Output of a DFT surrogate (not first-principles results)

## interface between ScZn12 and BP(001)
ML-r²SCAN results
interface energy: 1.1 J/m²

## interface between Pt2Sn3 and Ge(100)
ML-r²SCAN results
interface energy: 0.7 J/m²